Rough figures, taken from calculations and perturbed at random

{"compound": "MgO", "space_group": "Fm-3m", "system": "B on Mg's site next to F on O's site", "method": "approximate HSE", "remark": "B_Mg–F_O can rearrange into a lower defect", "binding energy (positive if they attract) (Fermi level at mid-gap) [eV]": 0.24}
{"compound": "ferroelectric orthorhombic hafnium dioxide", "system": "Si–Si defect pair (Si_Hf–Si_Hf)", "method": "approximate HSE", "binding energy (positive if they attract) (Si_Hf(0) + Si_Hf(+1) → Si_Hf–Si_Hf(+1)) [eV]": 1.14}
{"compound": "wurtzite zinc(II) oxide", "space_group": "P6_3mc, No. 186", "system": "In–S defect pair (In_Zn–S_O)", "method": "approximate HSE", "binding energy (positive if they attract) (between neutral defects) [eV]": 0.16}
{"compound": "wurtzite gallium(III) nitride", "system": "As–C defect pair (As_N–C_N)", "method": "approximate HSE", "binding energy (positive if they attract) (As_N(+1) + C_N(+1) + h⁺ → As_N–C_N(+3)) [eV]": 1.56}